Estimated by a model fitted to DFT

formula & space group & case & method & remark & result \\
\hline
sphalerite (ZnS) & - & N interstitial adjacent to Cl on the S sublattice & ML-HSE06 & shallow levels aren't counted & transition level for +1/0 relative to the VBM 0.63 eV \\
rutile GeO2 & P42/mnm & Mg on Ge's site next to N on O's site & estimated HSE06 & shallow levels aren't counted & ε(+3/+2) − E_V 0.95 eV \\
polar orthorhombic HfO2 & - & Lu_Hf substitutional defect and In at a site normally held by Hf side by side & surrogate HSE06 & - & binding energy (positive if they attract) (between neutral defects) 0.79 eV \\
zinc-blende gallium arsenide & - & O dopant on an As site next to vanadium at an interstitial site & surrogate HSE & - & binding energy for O$_{\mathrm{As}}$′ + vanadium$_{\mathrm{i}}^{•}$ → (O$_{\mathrm{As}}$-vanadium$_{\mathrm{i}}$)$^{×}$ (isolated defects minus complex) 1.27 eV \\
silicon & - & Na_i defect paired with As substituting for Si at nearest-neighbour distance & ML-estimated HSE06 & shallow levels aren't counted & position of the +2/0 level above the VBM 0.87 eV \\
zinc-blende BN & - & interstitial Co directly beside one Cu atom in an interstitial position & surrogate HSE06 & - & binding energy evaluated at mid-gap -0.23 eV \\
α-quartz SiO2 & - & Mg on Si's site next to Sr on Si's site & ML-estimated HSE06 & shallow levels aren't counted & transition level above valence band (-1/-2) 3.83 eV \\
α-Al2O3 & - & V_Al vacancy paired with the aluminum vacancy & ML-HSE06 & shallow levels aren't counted & transition level above valence band (+1/0) 0.92 eV \\